Estimated by a model fitted to DFT

- c-In2O3, tantalum atom occupying an indium site next to tungsten at an indium site: estimated HSE06 binding energy in the neutral charge state -0.84 eV
- α-Al2O3, niobium at an aluminum site next to scandium in place of one aluminum atom: ML-estimated HSE06 pair binding energy for a Fermi level at the conduction band's bottom 0.74 eV
- c-Si, complex of substitutional Be on the Si site and S on the Si sublattice at nearest-neighbour separation: ML-estimated HSE06 binding energy (Fermi level at the conduction band's bottom) 1.35 eV
- α-quartz SiO2, complex of B on the Si site and a missing Si atom: surrogate HSE06 binding energy (positive if they attract) (between neutral defects) 1.58 eV
- diamond, As_C-Cr_i complex: surrogate HSE06 binding energy with the Fermi level at the conduction band's bottom 3.19 eV
- wurtzite GaN, O on N's site next to interstitial Cl: estimated HSE06 energy gain upon O_N(+1) + Cl_i(+1) → O_N–Cl_i(+2) -0.39 eV
- 2H-AlN, one Be atom in an interstitial position adjacent to W occupying one Al site: ML-predicted HSE06 complex binding energy, W_Al(+1) + Be_i(0) → W_Al–Be_i(+1) 1.32 eV
- cubic BN, C on the N site next to a Lu atom occupying a B site: surrogate HSE06 binding energy of the pair in charge state +1 1.59 eV
- zinc-blende InP, potassium atom occupying an indium site next to nitrogen replacing a phosphorus atom: surrogate HSE06 binding energy (positive if they attract) (Fermi level at the conduction band's bottom) 0.76 eV
- 3C-SiC, B_Si-Sn_C pair: estimated HSE06 energy gain upon B_Si(-1) + Sn_C(0) → B_Si–Sn_C(-1) 1.46 eV
- monoclinic HfO2 (P21/c), Al_Hf-O_Hf pair: ML-estimated HSE06 binding energy for Al_Hf(0) + O_Hf(+2) → Al_Hf–O_Hf(+2) 1.04 eV
- cubic ZnS, Ta-on-Zn substitution immediately neighbouring Sn substituting for Zn: ML-estimated HSE06 binding energy in the neutral charge state 0.41 eV
- 2H-WSe2, complex of Li substituting for W and interstitial Be: ML-predicted HSE06 binding energy (positive if they attract) (Li_W(-1) + Be_i(+2) → Li_W–Be_i(+1)) 1.82 eV
- cubic GaAs, F interstitial as a nearest neighbour of interstitial Na: estimated HSE06 binding energy with the Fermi level at the conduction band's bottom 0.53 eV
- InGaZnO4 (P2/m), Nb in place of one Zn atom next to a Ti atom occupying a Zn site, an ordered alloy: surrogate HSE06 Fermi-level-dependent binding energy at mid-gap -1.43 eV
- diamond-cubic Ge, complex of Bi in place of one Ge atom and F on the Ge site: ML-predicted HSE06 binding energy of the neutral pair 1.69 eV
- hafnon, HfSiO4, 1NN complex of the Fe interstitial with a vacancy left by a missing Hf atom: ML-HSE06 charge-conserving binding energy for v_Hf(0) + Fe_i(+3) → v_Hf–Fe_i(+3) 3.8 eV
- bulk 2H-WS2, Mn-on-W substitution paired with Sc substituting for W at nearest-neighbour distance: ML-estimated HSE06 binding energy of the pair in charge state 0 0.59 eV
- monoclinic Ga2O3, C substituting for Ga next to a Ga interstitial: ML-HSE06 charge-neutral pair binding energy 3.3 eV
- hexagonal La2O3, 1NN complex of Cd at a site normally held by La with I on the O sublattice: estimated HSE06 pair binding energy (Cd_La(-1) + I_O(+3) → Cd_La–I_O(+2)) 1.77 eV
- baddeleyite (ZrO2), extra Mn atom between lattice sites as a nearest neighbour of Ba occupying one Zr site: estimated HSE06 energy lowering upon pairing, Ba_Zr(-2) + Mn_i(+1) → Ba_Zr–Mn_i(-1) 0.82 eV
- rutile GeO2, Ag at a Ge site next to Fe at a Ge site: ML-estimated HSE06 binding energy, neutral complex from neutral partners 0.98 eV
- tetragonal SnO, F_O-P_O pair: surrogate HSE06 binding energy (positive if they attract) (between neutral defects) 0.97 eV
- 2H-MoS2 (P63/mmc), complex of Li at a Mo site and a Na atom at an interstitial site: ML-estimated HSE06 binding energy (positive if they attract) (Li_Mo(-2) + Na_i(+1) → Li_Mo–Na_i(-1)) 1.2 eV